Q: What does ML-DFT-r2SCAN give for LaZn2TaN4 (C2)?
A: The zero point energy is 60.3 meV/atom.

Task: estimate the ML-r2SCAN+U result for orthorhombic BeAl₂VO₆ (Pnma).
Answer: zero point energy 94 meV/atom

Task: estimate the ML-DFT-r2SCAN result for orthorhombic Nd₃BiO₇ (Cmcm).
Answer: zero point energy 54.7 meV/atom

Q: What does ML-DFT-r2SCAN give for monoclinic CsTl₅GeS₉ (C2/c)?
A: The zero point energy is 28.2 meV/atom.

Q: What does ML-DFT-r2SCAN give for trigonal K₄OsRuF₁₂ (P-3m1)?
A: The zero point energy is 45.7 meV/atom.

Q: What does ML-r2SCAN+rVV10 give for rhombohedral Mn₂TeSe (R3m)?
A: The zero point energy is 25.1 meV/atom.

Q: What does ML-DFT-r2SCAN give for CaY2PN4F (I4/mcm)?
A: The zero point energy is 73.1 meV/atom.

Task: estimate the ML-r2SCAN+U result for SmRhO3 (P-1).
Answer: zero point energy 63.0 meV/atom

Task: estimate the ML-DFT-r2SCAN result for orthorhombic ZrAlZnCuS₅ (Imma).
Answer: zero point energy 40.6 meV/atom

Q: What does ML-DFT-r2SCAN give for rhombohedral BaGa₂P₂O₇ (R32)?
A: The zero point energy is 78 meV/atom.

Q: What does ML-DFT-r2SCAN give for Ac3Y8BiSe12S4 (Pna21)?
A: The zero point energy is 26.3 meV/atom.

Q: What does ML-DFT-r2SCAN give for trigonal BaCaY₂Ge₂ (P3)?
A: The zero point energy is 22.2 meV/atom.